## Ge₄TeS₃ (Pmn2₁), (010) face, from the bulk band edges
ML-HSE results
ionization potential: 4.74 eV

## AgPa₃GeS₇ (P6₃), (101̄0) face, from the bulk band edges
ML-r²SCAN results
ionization potential: 4.62 eV

## Tm3Ag3Sb4 (I-43d), (100) surface, from the bulk band edges
ML-r2SCAN+rVV10 results
remark: 4f levels left out
ionization potential: 4.45 eV

## SrCu3Zr4O12 (Im-3), (100) surface, from the bulk band edges
ML-r²SCAN results
ionization potential: 5.34 eV